Estimates, from a fitted model

Columns: ML-estimated average volume per atom [Å³]; ML-estimated highest optical mode frequency [cm-1]; ML-estimated enthalpy of formation [eV/atom]; ML-estimated characteristic Debye temperature [K]; ML-estimated thermal conductivity [W m⁻¹ K⁻¹]
FeGe3N5O8Se7 is 19.71 1119 -0.56 223 1.99
GeMg3 is 20.6 282 -0.22 386 27.3
CaF6Sn is 17.77 624 -3.3 259 4.03
Nd2O5S2Ti2 is 15.42 655 -3.2 409 2.90
Ga2Ge3Na2O10 is 11.64 919 -2.1 494 4.79
InO2 is 11.99 755 -1.5 430 13.0
B2Cl9La5 is 26.3 576 -2.2 227 4.31
Ta2Os2O9 is 11.42 828 -2.1 426 7.0
Ga3Yb is 19.13 216 -0.47 260 29.9
Li2O7P2Sr is 12.38 1163 -2.9 474 1.66
LiRuSi2 is 13.13 497 -0.50 479 20.4
Cr2H4HoNaO10 is 11.55 2088 -1.8 357 2.04
Cs7Ga4BiF22 is 18.69 578 -3.0 203 0.83
BrH5MnO5Se is 12.20 2625 -1.1 276 1.10
Mg2CuNiS4 is 17.95 386 -1.0 333 2.53
Tl2WO4 is 19.34 870 -1.6 146 1.07
Br2Co2Se3Te is 23.5 288 -0.40 200 1.52
F5La (I4/m) is 15.63 606 -3.0 253 1.68
Cl12FeSb2 is 27.8 399 -0.9 151 1.11
selenium hexafluoride is 14.77 836 -1.6 152 1.47
Ag3GdO9S2 is 13.23 1103 -1.6 258 0.95
InSe0.92Te0.08I is 35.1 240 -0.60 135 0.86
Ba4Mg6N15V5 is 14.18 871 -1.1 452 3.95
Ge5Yb2 is 20.2 230 -0.51 287 15.0